Within ML-r²SCAN, the (100) surface plane of calcium lutetium oxide CaLu2O4 in Pnma, orthorhombic (from the bulk band edges) is found to have a VBM depth below vacuum of 4.32 eV.
Within ML-r2SCAN+rVV10 with HSE06 band edges, the Ba4As2O (001)/BaCu2O2 (001) heterojunction is found to have a valence band lineup (Ba4As2O measured from BaCu2O2) of 1.40 eV.